Machine-learning estimates, not calculations

At the ML-HSE06 hybrid DFT level, Te on O's site next to interstitial O in monoclinic HfO2 (space group P21/c) (remark: shallow levels aren't counted) shows a transition level above valence band (+2/0) of 2.44 eV.